Learned estimates of DFT results for known or invented materials:

At the ML-r²SCAN level, Ba2H6Zn(1 0 2) (space group I4/mmm) shows a surface formation energy of 0.43 J/m2.
According to ML-r²SCAN, the (201) surface of NbV2W3 (space group C2/m) has a surface formation energy of 3.33 J/m2.
According to ML-r²SCAN, Al3CaCd(1 0 0) (space group I-4m2) has a surface formation energy of 0.93 J/m2.
At the ML-r²SCAN level, B9Ir2Nb6(1 0 0) (space group Fmmm) shows a surface formation energy of 2.87 J/m2.
According to ML-r²SCAN, BrDyH2S2(1 0 0) (space group P21/m) has a surface formation energy of 0.14 J/m2.
At the ML-r²SCAN level, the (0001) surface of Ru4B (space group P-6m2) shows a surface formation energy of 2.54 J/m2.
At the ML-r²SCAN level, the (010) surface of Mn3TiO4 (space group Cmmm) shows a surface formation energy of 0.83 J/m2.
At the ML-r²SCAN level, the (010) surface of BaHgTa2O7 (space group P-1) shows a surface formation energy of 0.70 J/m2.
At the ML-r²SCAN level, the (011) surface of Pb4NbTe3Cu14 (space group C2/m) shows a surface formation energy of 0.56 J/m2.
According to ML-r²SCAN, Au2GaSn(1 1 0) (space group Pmmn) has a surface formation energy of 0.65 J/m2.
At the ML-r2SCAN+rVV10 level, Br6GdNa3(1 0 -2) (space group P21/c) shows a surface formation energy of 0.27 J/m2.
At the ML-r²SCAN level, the (100) surface of TbAgPb2 (space group P4/mmm) shows a surface formation energy of 0.74 J/m2.
At the ML-r2SCAN+rVV10 level, the (11-23) surface of Hg5OS4 (space group R3m) shows a surface formation energy of 0.35 J/m2.
At the ML-r2SCAN+rVV10 level, O11Ta2Te2(0001) (space group R-3m) shows a surface formation energy of 1.32 J/m2.
According to ML-r²SCAN, GeHf6KTe10(2 1 1) (space group I4/mcm) has a surface formation energy of 0.34 J/m2.
At the ML-r2SCAN+rVV10 level, the (112) surface of Ba2IrGaN (space group P4/mmm) shows a surface formation energy of 0.73 J/m2.
At the ML-r²SCAN level, F5Gd2Ti(1 0 1) (space group Pnma) shows a surface formation energy of 0.59 J/m2.
According to ML-r²SCAN, Ga2PdPtSr(1 0 0) (space group P4/nmm) has a surface formation energy of 1.03 J/m2.
According to ML-r2SCAN+rVV10, BiCa2Ge2(1 1 1) (space group P4/mbm) has a surface formation energy of 0.70 J/m2.
According to ML-r²SCAN, C3CrTi2(0 1 1) (space group Immm) has a surface formation energy of 2.64 J/m2.
At the ML-r2SCAN+U level, HfO3V(0001) (space group R-3) shows a surface formation energy of 1.28 J/m2.
According to ML-r²SCAN, Ca8N5(1 0 0) (space group F-43m) has a surface formation energy of 0.66 J/m2.
According to ML-r2SCAN+rVV10, BrCl3PtRb2(1 3 3) (space group Amm2) has a surface formation energy of 0.24 J/m2.
At the ML-r2SCAN+rVV10 level, Cs2PaS6Sc2(2 0 -1) (space group C2/m) shows a surface formation energy of 0.45 J/m2.
At the ML-r2SCAN+rVV10 level, Ba11Cd6Sb12(0 1 0) (space group C2/m) shows a surface formation energy of 0.71 J/m2.
At the ML-r²SCAN level, Hg4Ru(0 1 0) (space group Cmmm) shows a surface formation energy of 0.35 J/m2.
According to ML-r²SCAN, CsH4O5Sb(1 0 0) (space group P-1) has a surface formation energy of 0.20 J/m2.
According to ML-r²SCAN, Ni7P2Sb(1 1 4) (space group I4/mmm) has a surface formation energy of 1.33 J/m2.
At the ML-r²SCAN level, CsNa2Te4V(1 1 0) (space group I-42m) shows a surface formation energy of 0.16 J/m2.
According to ML-r2SCAN+rVV10, the (001) surface of HfCCl (space group C2/m) has a surface formation energy of 0.14 J/m2.
According to ML-r²SCAN, Au7Ba2CrCu15(1 1 0) (space group Amm2) has a surface formation energy of 1.04 J/m2.
According to ML-r2SCAN+rVV10, CaH4O8V2(1 0 1) (space group P-1) has a surface formation energy of 0.47 J/m2.